triclinic Ga<sub>4</sub>Zr<sub>4</sub>C<sub>5</sub>O<sub>4</sub> [No. 1]; ML-DFT-PBEsol; B<sub>0</sub> 175 GPa
monoclinic CuFeKO8P2 [P2_1/c], O vacancy hopping, ion charge: -2, path: the easiest; ML-HSE06 on a learned potential's paths; diffusion barrier 0.74 eV
Cs3TaO3(O2) [Pbcn]; ML-HSEsol; estimated E<sub>gap</sub> 5.27 eV
amorphous Fe46B25P21Zr8; ML-DFT-r2SCAN (remark: a learned potential made the glass); formation energy -0.20 eV per atom
bilayer V2Te; ML-r²SCAN+rVV10 (remark: this method failed a lab check); W<sub>sep</sub> 0.424 J/m^2
glassy calcium-carbon-nitrogen (61 at.% Ca, 29 at.% C and 10 at.% N, 3.109 g/cc); ML-DFT-r2SCAN (remark: a learned potential made the glass); static relative permittivity ε<sub>r</sub> 15.3
largely disordered Ta<sub>3</sub>Ca on an a-Al<sub>2</sub>O<sub>3</sub> substrate; ML-DFT-r2SCAN (remark: a learned potential made the glass; this method failed a lab check); eWF 3.38 eV
Co(0001)/monolayer SnSe junction; ML-r²SCAN+rVV10; rigid work of separation 2.30 J/m^2
Ca2Pd2In [C2/c], In and Pd on each other's sites, charge: 0; ML-DFT-r2SCAN; formation energy of a pair of neighbouring anti-site defects 1.03 eV
La3Co2Y3 [Ama2], (100) surface; ML-DFT-r2SCAN; WF 2.70 eV
Li2CuSiO4 [Pmn21]; ML-DFT-r2SCAN; estimated E<sub>gap</sub> 1.33 eV
Nb<sub>4</sub>N<sub>5</sub> in contact with β-Ga<sub>2</sub>O<sub>3</sub>(100); ML-r²SCAN with HSE06 band edges (remark: this method failed a lab check); electron injection barrier 0.30 eV